- film of Os(0001) on CdF$_2$(111): ML-r2SCAN+rVV10 (remark: this method failed a lab check) wetting angle θ 136 deg
- CuPd(110) on Ti-ended Ti2GaC(0001) (211 MAX structure): ML-r2SCAN+rVV10 (remark: this method failed a lab check) wetting angle θ 0 deg
- film of Al(111) on quartz-structured GeO$_2$(0001): ML-r2SCAN+rVV10 (remark: this method failed a lab check) wetting angle θ 125 deg
- Mg(0001) on Si3N4(0001) (α-silicon nitride structure): ML-r2SCAN+rVV10 (remark: this method failed a lab check) wetting angle θ 14 deg
- film of Rh(111) on LiYF$_4$(101): ML-r2SCAN+rVV10 (remark: this method failed a lab check) wetting angle θ 143 deg
- film of Sn(100) on Mo$_2$C(110): ML-r2SCAN+rVV10 (remark: this method failed a lab check) wetting angle θ 0 deg
- film of Rh(111) on Nb-terminated NbB$_2$(0001): ML-r2SCAN+rVV10 (remark: this method failed a lab check) wetting angle θ 0 deg
- film of Cu(111) on B-terminated TaB$_2$(0001): ML-r2SCAN+rVV10 (remark: this method failed a lab check) wetting angle θ 41 deg
- Ta(110) on PbWO4(101) (scheelite structure): ML-r2SCAN+rVV10 (remark: this method failed a lab check) wetting angle θ 122 deg
- film of Re(0001) on W-terminated W$_2$B(001): ML-r2SCAN+rVV10 (remark: this method failed a lab check) wetting angle θ 30 deg
- Pd(111) on TiN(110) (rock salt structure): ML-r2SCAN+rVV10 (remark: this method failed a lab check) wetting angle θ 22 deg
- film of Ir(111) on CaO(110): ML-r2SCAN+rVV10 (remark: this method failed a lab check) wetting angle θ 114 deg